triclinic Ba3PrRhO6 [P1] by ML-DFT (r2SCAN) -> universal anisotropy index A^U 0.40
Mn6CoCu2W2Au8 [C2/m] by ML-DFT (r2SCAN) -> universal anisotropy index A^U 1.90